Calculated results with some random noise added

crystal; symmetry; system; functional; remark; result
monoclinic HfO2; -; F on O's site next to interstitial H; approximate HSE06; -; E(0/-2) − E_VBM 5.59 eV
4H-SiC; -; Be substituting for Si next to Sc on the Si site; approximate HSE06; Be_Si–Sc_Si can rearrange into a lower defect; ε(-2/-3) above the valence band maximum 2.17 eV
wurtzite GaN; P63mc; C on Ga's site next to Mg on Ga's site; approximate HSE06; -; energy of the +1/0 transition above the valence band top 0.71 eV
2H-AlN; -; complex of S substituting for N and the Si_Al substitutional defect at nearest-neighbour separation; approximate HSE06; at or just beyond a band edge in HSE06; thermodynamic 0/-2 level above the valence band 5.95 eV
β-Si3N4; P63/m; nearest-neighbor pair of a vacancy on the N site and C replacing a Si atom; approximate HSE06; C_Si–v_N can rearrange into a lower defect; +1/0 thermodynamic level (from VBM) 3.03 eV